Output of a DFT surrogate (not simulated directly)

IrLaSr2O6 (I4mm, tetragonal) / ML-HSE06 / electronic permittivity 5.04
strontium indate (SrIn2O4) (Pnma, orthorhombic), (100) face / ML-r2SCAN / surface energy 1.26 J/m2
(010)-oriented CsSbO2 surface (C2/c, monoclinic) / ML-r2SCAN / ionization energy 3.64 eV
GaIr3Ca2 (R-3m, rhombohedral) / ML-HSE06 / estimated band gap 0.00 eV
Au9PtFe2Sr3 (P-3m1, trigonal) / ML-r²SCAN+U / shear modulus 22.9 GPa
Al2NiLa6 (P-62m, hexagonal) / ML-r2SCAN / formation energy -0.25 eV/atom
rhodium (Rh) (Fm-3m, cubic), single antimony impurity atom / ML-r2SCAN / heat of solution from its element -0.50 eV
Ir2Sb (P4/nmm, tetragonal) / ML-r2SCAN (remark: without LO-TO splitting) / highest zone-center phonon frequency 205 cm-1
glassy AgGeTe (atomic ratio Ag:Ge:Te = 47:33:20) / ML-r2SCAN (remark: a learned potential made the glass) / static dielectric constant 27.0
Mg2CaAs2 (P-3m1, trigonal) / ML-r2SCAN / mean lattice thermal conductivity with one isotope of each element at 300 K by the Boltzmann equation in r2SCAN 7.2 W/(m K)
cubic CeO2 (111)/tetragonal BaTiO3 (100) / ML-r²SCAN+rVV10 with HSE06 band edges / valence offset (film less substrate) -0.40 eV
tin dioxide (SnO2) (P-3m1, trigonal), (0001) face, from the bulk band edges / ML-r²SCAN+rVV10 / ionization energy 8.85 eV
Zr2Ca5As6 (Pbam, orthorhombic), Zr antisite on the As site, at the allowed chemical potentials that minimize its formation energy / ML-r²SCAN+rVV10 with HSE06 band edges (remark: further charges may be stable) / formation energy with Fermi level in mid gap 2.38 eV
Ga2SiO5 (Pnnm), Ga on Si's site / ML-r²SCAN with HSE06 band edges (remark: further charges may be stable) / transition level above valence band (0/-1) 1.75 eV
(100)-oriented CaBa3H2S3 surface (P4/mmm, tetragonal) / ML-r²SCAN+rVV10 / ionization energy 4.60 eV
Fm-3m Co(100) on P-31m SrSb2O6(10-11) / ML-r²SCAN+rVV10 with HSE06 band edges (remark: this method failed a lab check) / electron barrier 0.79 eV
HfSn9O20 (C2/m), (10-1) surface, from the bulk band edges / ML-r2SCAN / ionization energy 8.03 eV
CaNb2Zn (P4/m) / ML-r²SCAN, quasi-harmonic to first order / mean linear thermal expansion at 300 K by r2SCAN 11.5 10⁻⁶/K
In0.875Ga0.125P/In0.25Al0.75As heterojunction on a (001) AlAs substrate / ML-HSE06 + spin-orbit coupling (remark: this method failed a lab check) / electron barrier from the first layer into the second 0.37 eV
amorphous Hf50Al31Ta19 oxide / ML-r²SCAN+rVV10 (remark: a learned potential made the glass) / density 7.67 g/cm³
ZrMg4N4 (C2/c, monoclinic), carriers: holes / ML-HSE06 with spin-orbit coupling where it matters, averaged at 300 K, over all directions / mean hole mass in HSE06 1.78 mₑ
Pu3BiRb3S8 (R-3m, rhombohedral) / ML-r²SCAN+rVV10 / estimated band gap 0.00 eV
MnTi2GeC (P4/mmm, tetragonal) / ML-r2SCAN / plasma frequency 3.04 eV
OsNiLa (Imma, orthorhombic) / ML-r2SCAN / shear modulus 38.1 GPa
ThCaTe2 (P-4m2, tetragonal) / ML-r²SCAN+rVV10 / bulk modulus 57 GPa
MnLiF4 (P21/c, monoclinic) / ML-HSE06 / estimated band gap 3.86 eV
silver oxide (Ag2O) (Ibam, orthorhombic) / ML-r2SCAN / shear modulus 11.1 GPa
cubic BaS (100) contacted by monoclinic HfTe3 (001) / ML-r²SCAN+rVV10 with HSE06 band edges (remark: this method failed a lab check) / electron barrier 2.53 eV
LaSbTe3 (P21/c) / ML-r²SCANh / electronic permittivity 12.7
glassy Si28.8Sr4.6Mg2.1O64.4 / ML-HSE06 (remark: a learned potential made the glass) / estimated gap with tail states 5.52 eV
CaBa7 (Fm-3m, cubic) / ML-r2SCAN / bulk modulus 9.3 GPa
amorphous Si97Y3 oxynitride with 75% N / ML-r²SCAN+rVV10 (remark: a learned potential made the glass) / Young's modulus 212 GPa